Approximate values: calculated results with some random noise added.

For the Si_Ge–As_Ge pair in rutile germanium dioxide, approximate r²SCAN gives the transition level ε(+1/-1) measured from the VBM as about 3.05 eV.
Approximate PBE0 transition level ε(+1/-1) measured from the VBM for the Kᵢ–Sn_Si pair in alpha-quartz silica (remark: the host may rearrange around Sn_Si–K_i(-1)): 4.7 eV.
Approximate HSE puts the transition level ε(+1/0) measured from the VBM for the Sc_Si–Sc_Si pair in 4H-silicon carbide (No. 186) (remark: at or just beyond a band edge in HSE06) at about -0.28 eV.
The transition level ε(+1/0) measured from the VBM obtained with approximate HSE for the V_B–C_B pair in boron nitride (No. 216) is about 1.31 eV.
Approximate HSE transition level ε(+7/+5) measured from the VBM for the Hᵢ–S_O pair in monoclinic hafnium oxide (No. 14) (remark: S_O–H_i(+7) is lower with its parts further apart; S_O–H_i(+7) may not be converged; S_O–H_i(+5) may not be converged; a level of S_O–H_i may be missing): 0.8 eV.
Turning to the Zn_Sn–Al_Sn pair in cassiterite (tin dioxide), the approximate HSE transition level ε(-2/-3) measured from the VBM amounts to 1.85 eV.
If you need the transition level ε(+1/-1) measured from the VBM for the Fᵢ–As_N pair in wurtzite gallium nitride (remark: the host may rearrange around As_N–F_i(+1); As_N–F_i can rearrange into a lower defect), approximate r²SCAN gives 0.88 eV.
Turning to the Ga_Zr–F_O pair in m-zirconia, the approximate HSE transition level ε(0/-2) measured from the VBM amounts to 4.61 eV.
The transition level ε(-1/-2) measured from the VBM that approximate HSE assigns to the W_Hf–Al_Hf pair in ordered Hf₀.₅Zr₀.₅O₂ (No. 7, chemically ordered alloy) is about 4.81 eV.
Entry for the Ca_Hf–Ca_Hf pair in monoclinic hafnium oxide (No. 14) (remark: the host may rearrange around Ca_Hf–Ca_Hf(-1); the host may rearrange around Ca_Hf–Ca_Hf(-2)): approximate HSE transition level ε(-1/-2) measured from the VBM = 0.9 eV.
